## melt-quenched amorphous Nb₄₁Si₁₈Te₄₁
ML-r²SCAN+rVV10 results
remark: a learned potential made the glass
E: 51 GPa

## melt-quenched amorphous B₈₅Ni₈Zr₇
ML-r2SCAN meta-GGA results
remark: a learned potential made the glass; the modulus is about 15% above a fully relaxed glass's
E: 236 GPa

## melt-quenched amorphous Zn₀.₈₇P₀.₀₉Ge₀.₀₄O₁.₁₇₅
ML-r²SCAN+rVV10 results
remark: a learned potential made the glass
E: 84 GPa

## melt-quenched amorphous Sr₀.₅₃Ta₀.₄₇O₁.₇₀₅
ML-r²SCAN+rVV10 results
remark: a learned potential made the glass
E: 65 GPa

## melt-quenched amorphous P₀.₆₈Si₀.₃₂O₂.₃₄
ML-r²SCAN+rVV10 results
remark: a learned potential made the glass
E: 55 GPa

## melt-quenched amorphous Ge₃₁Se₅₆Si₁₃
ML-r²SCAN+rVV10 results
remark: a learned potential made the glass
E: 23 GPa

## melt-quenched amorphous P₇₉Si₂₁
ML-r2SCAN meta-GGA results
remark: a learned potential made the glass; the modulus is about 15% above a fully relaxed glass's
E: 45 GPa

## melt-quenched amorphous Ca₀.₈₃Ta₀.₁₁Hf₀.₀₆O₁.₂₂₅
ML-r²SCAN+rVV10 results
remark: a learned potential made the glass
E: 77 GPa